However they are worded, all statements below give machine-learned estimates of the named method's results, not calculations or measurements. Some random noise has been added.

We consider the Ta_i defect at the plane of contact between VGe2 (CrSi2 type) and Si(001) (remark: an idealized interface), for which the estimated r2SCAN dopant segregation energy (positive if the dopant prefers the semiconductor interior to every interface site) is -1.2 eV.
The relaxed adhesion energy (work per area to split the interface, minimized over which surface keeps the impurity) for Cu(001) deposited over S at an areal density of 5.8 nm^-2 on Si2N2O(010) (sinoite structure) (remark: not checked against measurements), according to estimated r2SCAN, is 0.4 J/m2.
This section concerns F occupying one Si site and the Zr-on-Si substitution side by side in Si, whose neutral complex binding energy in estimated HSE06 is about 2.98 eV.
The estimated HSE06 neutral-pair binding energy (positive when the pair is more stable than its separate neutral parts) for Al occupying one B site directly beside N at an interstitial site in BN (P63/mmc) is 0.8 eV.
The estimated r2SCAN result for the relaxed film-substrate work of separation of Ni(111) in contact with SrMoO4(001) (scheelite structure) across an interface containing S at 3.4 atoms per nm² (remark: not checked against measurements) is about 0.23 J/m².
Note that the estimated r2SCAN bulk-to-interface segregation energy for the La3Se4/Ge(001) heterointerface hosting the Mg_Ge substitutional defect (remark: an idealized interface) is -1.89 eV.
With the estimated HSE06 functional, the incremental binding energy (separate cluster and interstitial minus the combined complex, all neutral) for silicon containing one Nb atom in an interstitial position attached to the vacancy-dopant cluster S3V works out to 1.7 eV.
For the C_Ge substitutional defect in the interfacial region of Sr/Ge(001) (remark: an idealized interface), the segregation energy (final minus initial energy as the dopant leaves the semiconductor interior for the best interface site) at the estimated r2SCAN level of theory is about -0.3 eV.
We consider Sb on the Si sublattice at the Si(001) face beneath a layer of NbB (relaxed from COD 1511254) (remark: an idealized interface), for which the estimated r2SCAN dopant segregation energy (best interface site relative to the semiconductor interior, negative if the interface is preferred) is about -0.69 eV.
Q: What is the estimated HSE06 pair binding energy (energy of the isolated neutral defects minus that of the neutral pair) for one Ca atom in place of a host Cu atom directly beside Mo on the Cu sublattice in Cu2O (Pn-3m)? A: 0.6 eV.
The binding energy (drop in energy from two distant neutral defects to one neutral pair) that estimated HSE06 assigns to a defect pair in rutile TiO2 with a single F atom replacing O next to Ru occupying one Ti site is 2.92 eV.
